Values estimated by a neural network (not first-principles results)

Task: estimate the ML-HSE06 result for C on N's site in Mg3MoN4 (P21/m) (remark: further charges may be stable).
Answer: ε(0/-) − E$_v$ 1.23 eV

Q: What does ML-r²SCAN give for Au$_4$Pd$_3$AgLa$_9$Ba$_3$ (P-1, No. 2)?
A: The estimated E$_{gap}$ is 0.00 eV.

Task: estimate the ML-r²SCAN result for Zr$_3$Y$_2$O$_9$ (Pnma, No. 62).
Answer: high-frequency dielectric constant ε$_∞$ (r2SCAN) 4.71

Task: estimate the ML-r²SCAN result for an isolated Ag impurity in Au.
Answer: ΔH$_{sol}$ (elemental solute reference) -0.20 eV

Q: What does ML-r²SCAN give for the (111) facet of BiTaTi$_2$ (P4/mmm, No. 123)?
A: The electron work function is 4.18 eV.

Q: What does ML-r²SCAN give for the (110) surface of Sc22Ni2B4Pd3Rh13 (P4mm)?
A: The electron work function is 3.78 eV.

Q: What does ML-GW (G0W0 from r2SCAN) give for AlAsSe (Pnma, No. 62)?
A: The estimated E$_{gap}$ is 2.29 eV.

Task: estimate the ML-r2SCAN+rVV10 result for the (20-1) facet of Cd$_3$Tl$_2$Se$_4$ (C2/c, No. 15).
Answer: surface energy 0.37 J m-2

Task: estimate the ML-r2SCANh result for SrBeZr$_2$N$_4$ (I4/mcm, No. 140).
Answer: ε$_s$ 39.2

Q: What does ML-r2SCAN+rVV10 give for glassy Sn$_{28}$Ge$_{29}$Te$_{26}$S$_{17}$ (at.%) (remark: a learned potential made the glass)?
A: The material density is 5.34 g/cm3.

Task: estimate the ML-r²SCAN result for PbSnBa$_4$F$_{16}$ (C2, No. 5).
Answer: hole effective mass m$_p$* 15.9 m₀

Task: estimate the ML-r2SCAN+rVV10 with HSE06 band edges result for the interface between Ca(111) and CaO(001).
Answer: n-type Schottky barrier 1.25 eV

Task: estimate the ML-r2SCAN+rVV10 result for cubic TmAu(110)/hexagonal MnTe(0001), fit 2 (remark: this method failed a lab check).
Answer: work of separation 1.36 J m-2

Q: What does ML-r2SCAN+rVV10 with HSE06 band edges give for an antiperovskite Ti$_3$InN(100)/tetragonal Nd$_2$O$_2$Te(103) stack (remark: this method failed a lab check; 4f levels left out)?
A: The n-type Schottky barrier is 0.51 eV.

Task: estimate the ML-r2SCAN+rVV10 result for glassy (HfO$_2$)$_{0.741}$(Ga$_2$O$_3$)$_{0.176}$(GeO$_2$)$_{0.082}$ (remark: a learned potential made the glass).
Answer: formation energy per atom -3.12 eV atom⁻¹

Task: estimate the ML-r²SCAN result for Ga$_3$DyLiSi$_3$ (P6$_3$/mmc, No. 194).
Answer: formation energy -0.29 eV atom⁻¹

Q: What does ML-DD-RSH-CAM give for F vacancy in Cs3(CO3)F (R-3c) (remark: further charges may be stable)?
A: The ε(+/0) − E$_v$ is 5.81 eV.

Task: estimate the ML-r2SCAN+rVV10 with HSE06 band edges result for a cubic Fe$_4$N(110)/cubic CaS(100) stack (remark: this method failed a lab check).
Answer: n-type Schottky barrier 0.90 eV

Q: What does an ML model of the study of a defect (r2SCAN, against HSE06's band edges) give for interstitial Cd in Sc4Hf3O12 (R3) (remark: further charges may be stable)?
A: The ΔE$_f$ of the defect at midgap under optimal growth conditions for its formation is 3.54 eV.

Q: What does an ML model of a learned potential give for amorphous Si77La23 oxide?
A: The mass density ρ$_m$ is 3.17 g/cm3.

Q: What does an ML model of the study of adsorption in HSE06 (starting from r2SCAN's structures) give for the (001) facet of Al$_9$Cu$_2$Y (I4$_1$/amd, No. 141)?
A: The hybrid-DFT (HSE06) adsorption energy for *H is -0.15 eV.

Task: estimate the ML-HSE06 result for TaRb$_2$I$_2$Cl$_4$ (Fmmm, No. 69).
Answer: estimated E$_{gap}$ 1.30 eV

Q: What does ML-r²SCAN give for Np$_2$LaRb$_3$O$_9$ (P-3m1, No. 164)?
A: The high-frequency dielectric constant ε$_∞$ (r2SCAN) is 4.61.

Q: What does ML-r2SCAN with hybrid band edges give for amorphous Tm2O3 on Si (remark: a learned potential made the glass; this method failed a lab check; 4f levels left out)?
A: The CBO (Tm$_2$O$_3$ relative to Si) is 1.60 eV.